Properties predicted by machine learning for real and hypothetical materials (not calculations).

When BiGaH4S2BrCl5 (space group P1) is calculated with ML-HSE06, the predicted band gap is 4.12 eV. We ran ML-r2SCAN+rVV10 on a (0001)-oriented surface of AlFe5O9 (space group P-3) and found that its γ_surf is 1.46 J/m^2. We ran ML-r2SCAN on CuNiSbS3 (space group P212121) and found that its high-frequency dielectric constant ε∞ (r2SCAN) is 17.9. When a H_i center in Ru3ErBa4O12 (space group Cm) is calculated with ML-DD-RSH-CAM (remark: further charges may be stable; 4f levels left out), the (0/+1) charge transition level above the VBM is 1.91 eV. We ran ML-r2SCAN+rVV10 with HSE06 band edges on antifluorite Mg2Si(110) on top of tetragonal AcOCl(001), lattice match 2 and found that its valence band offset (Mg2Si relative to AcOCl) is 4.23 eV. We ran ML-r2SCAN on Mg3Rh3Ga (space group Cmmm) and found that its shear modulus of elasticity is 59 GPa. We ran ML-PBEsol on Al2Fe3 (space group R-3m) and found that its electron-phonon resistivity at 300 K is 26.2 μΩ·cm. We ran ML-r2SCAN+rVV10 on SrIrIn2 (space group Cmcm) and found that its shear modulus of elasticity is 30.0 GPa.